Neural-network predictions for known or invented materials (not simulated directly).

Na2Ta4O11 (R-3c, rhombohedral) was studied in ML-r2SCANh, where its high-frequency dielectric constant equals 4.47.
Nb4O9F2 (P63mc, hexagonal) was studied in ML-HSE06, on the structure from r2SCAN, where its HSE06 electronic dielectric constant equals 4.50.
Ba3GaN3 (P63/m, hexagonal) was studied in ML-r²SCAN, where its high-frequency dielectric constant equals 6.71.
Within ML-HSE06, C12H22N4O10 (P-1, triclinic) is found to have a high-frequency dielectric constant of 2.53.
Tl2MoO4 (C2, monoclinic) was studied in ML-HSE06, on the structure from r2SCAN, where its HSE06 electronic dielectric constant equals 4.05.
Sr3Mg4Cd2O9 (P-1) was studied in ML-HSE06, where its high-frequency dielectric constant equals 3.44.
Within ML-HSE06, on the structure from r2SCAN+U, spinel MnIn2O4 is found to have a high-frequency dielectric constant of 3.86.
Ag2CdSiSeS3 (Cm, monoclinic) was studied in ML-r²SCAN, where its high-frequency dielectric constant equals 6.17.
Cu3BiS3 (R-3, rhombohedral) was studied in ML-r²SCAN, where its high-frequency dielectric constant equals 14.2.
C2H5Cd2N5O8S2 (P-1) was studied in ML-r²SCAN, where its electronic contribution to the dielectric constant from r2SCAN equals 2.74.
Within ML-PBEsol, C4H7N3O4S (P21/c, monoclinic) is found to have a high-frequency dielectric constant of 2.79.
SiPN3 (P21, monoclinic) was studied in ML-r²SCAN, where its high-frequency dielectric constant equals 3.94.
Within ML-r2SCAN and r2SCAN+rVV10, KSr2NbVAgSe8 (P-1, triclinic) is found to have a high-frequency dielectric constant of 7.11.
Within ML-r²SCAN, antifluorite Ca2Si is found to have an electronic contribution to the dielectric constant from r2SCAN of 9.9.
Cs2RbErO3 (P1, triclinic) was studied in ML-HSE06, where its high-frequency dielectric constant equals 2.99.
Within ML-HSE06, Ca2MoS4 (Pbca, orthorhombic) is found to have a high-frequency dielectric constant of 7.26.
GeGdCuTe3 (Cmcm) was studied in ML-r2SCAN+rVV10 and PBEsol, where its high-frequency dielectric constant equals 20.6.
Ga2PSe (P-6m2, hexagonal) was studied in ML-r2SCAN and r2SCAN+rVV10, where its high-frequency dielectric constant equals 7.86.
BaMgSi (Pnma, orthorhombic) was studied in ML-HSE06, where its high-frequency dielectric constant equals 17.7.
La6Al2GeO14 (P-1, triclinic) was studied in ML-r²SCAN, where its high-frequency dielectric constant equals 3.88.
Within ML-r²SCAN, BaGd2Se2O2 (P-1, triclinic) is found to have an electronic contribution to the dielectric constant from r2SCAN of 5.15.
Sr3LaZnCuO8 (Amm2, orthorhombic) was studied in ML-HSE06, where its high-frequency dielectric constant equals 4.96.
Ac2S3 (P-3m1, trigonal) was studied in ML-r²SCAN, where its electronic contribution to the dielectric constant from r2SCAN equals 5.50.
brucite-type Ni(OH)2 was studied in ML-HSE06, where its high-frequency dielectric constant equals 3.07.